Estimates from a network trained on simulations for known or invented materials.

Sr₇Al₁₂Au₁₂Se₉ [P2₁2₁2₁, orthorhombic] / ML-HSE06 / estimated band gap E_g: 0.03 eV
cubic GaN(110)/ScPtSb(110) heterointerface, coincidence cell 2 / ML-r²SCAN+rVV10 with HSE06 band edges / valence band offset E_v(GaN) − E_v(ScPtSb): -2.35 eV